Estimated by a model fitted to DFT

Within ML-HSE06, F on C's site next to Te on Si's site in 4H-SiC (P63mc) (remark: shallow levels aren't counted) is found to have a transition level ε(0/+) measured from the VBM of 2.5 eV. Within ML-estimated HSE06, Mg substituting for Hf neighboring interstitial K in monoclinic hafnium dioxide (remark: shallow levels aren't counted) is found to have a transition level ε(−/+) measured from the VBM of 1.05 eV. Within surrogate HSE06, Ta substituting for La neighboring Te substituting for O in hexagonal lanthanum(III) oxide (remark: shallow levels aren't counted) is found to have a transition level ε(0/2+) measured from the VBM of 4.31 eV. Within ML-estimated HSE06, F substituting for O neighboring interstitial Mn in cubic indium sesquioxide (remark: shallow levels aren't counted) is found to have a transition level ε(2+/3+) measured from the VBM of 1.59 eV. Sn on Al's site next to interstitial H in wurtzite AlN (P63mc) was studied in ML-estimated HSE06 (remark: shallow levels aren't counted), where its transition level ε(2−/0) measured from the VBM equals 5.11 eV. As substituting for Be neighboring Sc substituting for Be in wurtzite beryllia (P6₃mc) was studied in surrogate HSE06 (remark: shallow levels aren't counted), where its transition level ε(0/2+) measured from the VBM equals 5.04 eV. Within ML-HSE06, Ca substituting for Y neighboring interstitial Cl in cubic yttrium(III) oxide (Ia3̄) (remark: shallow levels aren't counted) is found to have a transition level ε(+/2+) measured from the VBM of 0.33 eV. Within estimated HSE06, Mg substituting for Ga neighboring W substituting for Ga in zinc-blende gallium(III) phosphide (remark: shallow levels aren't counted) is found to have a transition level ε(0/+) measured from the VBM of 0.88 eV. Ga substituting for Si neighboring Te substituting for N in orthorhombic disilicon dinitride oxide (Cmc2₁) was studied in ML-HSE06 (remark: shallow levels aren't counted), where its transition level ε(+/2+) measured from the VBM equals 0.47 eV. Interstitial Cu neighboring interstitial Li in beta-gallia was studied in surrogate HSE06 (remark: shallow levels aren't counted), where its transition level ε(2+/3+) measured from the VBM equals 1.48 eV. Within estimated HSE06, Mg on Ca's site next to Se on F's site in CaF2 (Fm-3m) (remark: shallow levels aren't counted) is found to have a transition level ε(+/2+) measured from the VBM of 2.06 eV. Ge on Al's site next to interstitial Li in alpha-Al2O3 (R-3c) was studied in estimated HSE06 (remark: shallow levels aren't counted), where its transition level ε(−/0) measured from the VBM equals 7.1 eV.